Surrogate-model predictions

Crystal & Theory & Remark & Work of separation W$_{sep}$ [J m⁻²] \\
\hline
trigonal magnesium iodide (0001)/trigonal Mg$_3$Nb$_6$O$_{11}$(10$\bar{1}$0) stack & ML-r2SCAN+rVV10 & - & 0.4 \\
cubic niobium nitride (100)/orthorhombic dimolybdenum carbide (111) stack & ML-r2SCAN+rVV10 & - & 3.2 \\
A15 trichromium silicide (110)/β′-TaRu(101) stack & ML-r2SCAN+rVV10 & - & 5.4 \\
tetragonal Ta$_2$Ni(110)/face-centered cubic nickel(111) stack & ML-r2SCAN+rVV10 & - & 5.4 \\
Fd-3m LuRh2(111) on P6322 BaAl2O4(0001) & ML-r2SCAN+rVV10 & this method failed a lab check: work of separation & 3.6 \\
Au(111) on ReB2(11−20) (rhenium diboride structure) & ML-r2SCAN+rVV10 & this method has passed no lab check, and failed one on pairs that react & 3.1 \\
tetragonal Cu$_2$HgSiTe$_4$(001)/cubic MgRh$_2$O$_4$(100) stack & ML-r2SCAN+rVV10 & - & 1.5 \\
CrB-type tantalum monoboride (010)/hafnium oxide (010) [Pbca] stack & ML-r2SCAN+rVV10 & this method failed a lab check: work of separation & 3.2 \\
cubic Ir$_3$Ge$_7$(100)/cubic barium oxide (100) stack & ML-r2SCAN+rVV10 & this method failed a lab check: work of separation & 1.1 \\
antimony(0001) on Ga-terminated Ti$_2$GaC(0001) (211 MAX type) & ML-r2SCAN+rVV10 & this method has passed no lab check, and failed one on pairs that react & 0.8 \\
cubic scandium antimonide (100)/cubic yttrium hexaboride (111) stack & ML-r2SCAN+rVV10 & - & 1.1 \\
fluorite thorium dioxide (110)/orthorhombic Ca$_3$SiO(001) stack & ML-r2SCAN+rVV10 & - & 1.5 \\
hexagonal tungsten diselenide (0001)/orthorhombic strontium zinc oxide (100) stack & ML-r2SCAN+rVV10 & - & 0.3 \\
I-42d CuAlS2(101) on Pbcn CaNb2O6(100) & ML-r2SCAN+rVV10 & - & 0.5 \\
MAX-phase Zr$_2$InN(0001)/rhombohedral RbSmS$_2$(0001) stack & ML-r2SCAN+rVV10 & this method failed a lab check: work of separation & 0.4 \\
hexagonal LaZn$_5$(10$\bar{1}$0)/tetragonal lead titanate (100) stack & ML-r2SCAN+rVV10 & this method failed a lab check: work of separation & 2.2 \\